ML-r²SCAN shifted to the HSE06 gap gives CsLaMgTe3 (space group Cmcm) a n (E ∥ c, λ = 589 nm) of 2.62.

ML-r²SCAN shifted to the HSE06 gap predicts that AgMoSbO6 (space group P-31c, no. 163) has a n (E ∥ c, λ = 589 nm) of 2.70.